Output of a DFT surrogate for known or invented materials (not simulated directly)

According to ML-r2SCAN+rVV10, CrSI (Cmcm) has a hole effective mass m_p* of 0.64 m0.
According to ML-r2SCAN+rVV10, BaSr2Ge2S6 (P213) has a conduction-band effective mass of 2.49 m0.
At the ML-r2SCAN+rVV10 with HSE06 band edges level, the CaMoO4 (112)/Fe (110) interface shows an n-type Schottky barrier height of 0.64 eV.
At the ML-r²SCAN level, titanium indium tin nitride (Ti4InSnN2) (P-6m2) shows an ω_p of 3.88 eV.
At the ML-r²SCAN level, the (10-1) surface of Li8Th3ZrTe12 (P2) shows a surface energy per unit area of 0.31 J/m².
According to an ML model of a dielectric-dependent hybrid with spin–orbit coupling, KNbO3/SrZrO3 on Ba0.5Pb0.5SnO3(001) (remark: this method failed a lab check) has a valence band offset ΔE_v (positive if lower in SrZrO3) of 0.72 eV.
According to ML-HSE06 with spin–orbit coupling, the In0.25Al0.75As/Al0.25Ga0.75As0.625Sb0.375 heterojunction, coherently strained to (001)-oriented GaAs (remark: this method failed a lab check) has a conduction band offset ΔE_c (positive if lower in In0.25Al0.75As) of 0.14 eV.
According to ML-r2SCAN+rVV10 with HSE06 band edges, GaAsO4 (01-12) deposited on Ba2HfS4 (001) has a valence band offset ΔE_v (positive if lower in Ba2HfS4) of -2.31 eV.
At the ML-HSE level, Hf30B2C5N3 (I-4m2) shows an estimated band-gap energy of 0.00 eV.
According to ML-r²SCAN, thulium aluminum nitride (Tm3AlN) (Pm-3m) (remark: 4f levels left out) has an estimated band-gap energy of 0.00 eV.
According to ML-r²SCAN, Hf2RhNiZn2Al3 (Amm2) has a shear elastic modulus of 69 GPa.
At the ML-r2SCAN+rVV10 level, bilayer TaAlSe3 (remark: this method failed a lab check) shows a W_sep of 0.292 J/m².
At the ML-r²SCAN level, Ti2AlN deposited on AlGaAs2 (001) shows an areal energy density of the interface of -0.11 J/m².
According to ML-r²SCAN, a neutral S vacancy in Ti8As2S9 (C2/m) (S-rich) has a defect formation enthalpy ΔH_f of 3.35 eV.
According to an ML model of a dielectric-dependent hybrid with spin–orbit coupling, the β-AlIn0.5Ga0.5O3/β-Al0.75Ga1.25O3 heterojunction, coherently strained to (010)-oriented β-Ga2O3 (remark: this method failed a lab check) has a valence band offset ΔE_v (positive if lower in β-Al0.75Ga1.25O3) of -0.07 eV.
According to ML-r2SCAN+rVV10, the Te2S3 (20-1) surface (C2) has a VBM depth below vacuum of 5.35 eV.